At the ML-r²SCAN level, Ba4Sr2MnO8 (space group Immm) shows an effective mass of electrons of 2.7 m0.

According to ML-r2SCAN+U, MgO₄Zr₂ (space group P1̄, triclinic) has an effective mass of electrons of 1.8 m0.